Predictions of a model fitted to DFT (not calculations)

Rh(111) on a WC-ended W2C(110) substrate; ML-r2SCAN+rVV10 (remark: this method failed a lab check); ideal work of separation 4.9 J/m2
HgGaF8 (space group P-1); ML-HSE06+D3; formation energy per atom -1.5 eV atom⁻¹